formula  symmetry  method  incompressibility [GPa]
Ba₅Ti₂N₆  Cc, #9  ML-r²SCAN  64